Every entry in this file is a machine-learned estimate of what the listed functional would return, not a calculated or measured result. Some random noise has been added.

The value we adopt for the ML-estimated HSE06 defect-pair binding energy of the 1NN complex of Hf at an interstitial site with an extra Al atom between lattice sites in zinc-blende GaP (remark: all defects neutral) is 0.8 eV.
The predicted pair binding energy (neutral charge states, negative if unbound) for a single Ge atom replacing Si and B substituting for Si in adjacent positions in the Si2N2O lattice, using ML-estimated HSE06, is 1.8 eV.
Applied to an interstitial Zr atom as a nearest neighbour of a vacant O site in Sc2O3 (Ia-3), ML-estimated HSE06 gives the complex binding energy (sum of the two neutral formation energies minus that of the neutral pair) as 0.7 eV.
For a system consisting of Be on the Si sublattice with substitutional Na on the Zr site as its nearest neighbour in ZrSiO4 (I41/amd), the ML-estimated HSE06 pair binding energy (neutral charge states, negative if unbound) is 0.9 eV.
The ML-estimated HSE06 result for the pair stabilization energy (energy saved by combining two neutral defects into a neutral complex) of the C-on-S substitution as a nearest neighbour of one H atom in an interstitial position in bulk 2H-MoS2 is about 2.87 eV.
